Surrogate-model predictions

Q: What does ML-r2SCAN+rVV10 give for Cmcm ScGe2(010) deposited on I4/mmm Pt2Si(100)?
A: The work per unit area to separate the interface into two free surfaces is 2.99 J m-2.

Task: estimate the ML-r2SCAN+rVV10 result for TiSi2(001) (C54 type) with a Ta(110) overlayer (remark: this method has passed no lab check, and failed one on pairs that react).
Answer: reversible work per unit area to separate the interface into two free surfaces 4.71 J m-2

Task: estimate the ML-r2SCAN+rVV10 result for Fd-3m TiW(110) [bcc (110)] deposited on Fddd TiGe2(010).
Answer: work per unit area to separate the interface into two free surfaces 3.37 J m-2

Q: What does ML-r2SCAN+rVV10 give for Fm-3m YN(100) deposited on F-43m BAs(110)?
A: The work per unit area to separate the interface into two free surfaces is 0.7 J m-2.

Task: estimate the ML-r2SCAN+rVV10 result for I41/a SrWO4(001) on Pnma CaMnO3(010).
Answer: work per unit area to separate the interface into two free surfaces 1.5 J m-2

Task: estimate the ML-r2SCAN+rVV10 result for P21/m NbSe3(001) on P-3m1 Ge2As2Te5(0001) (remark: this method failed a lab check: work of separation).
Answer: work per unit area to separate the interface into two free surfaces 0.32 J m-2

Q: What does ML-r2SCAN+rVV10 give for Pmn21 Ag3AsS4(110) deposited on Pmn21 Cu2HgSiSe4(110)?
A: The work per unit area to separate the interface into two free surfaces is 0.55 J m-2.

Task: estimate the ML-r2SCAN+rVV10 result for P-3m1 MgO2H2(0001) deposited on Fm-3m LaN(100).
Answer: work per unit area to separate the interface into two free surfaces 1 J m-2